ordered Ba0.5Ca0.5ZrO3 (Pca21, orthorhombic) by ML-r2SCAN, quasi-harmonic to first order → r²SCAN orientation-averaged coefficient of linear thermal expansion at 300 K 8.8 ppm/°C
ABW-type RbAlSiO4, paired Si-on-Al and Al-on-Si antisites, charge: 0 by ML-r²SCAN → energy cost of swapping two nearby atoms 1.07 eV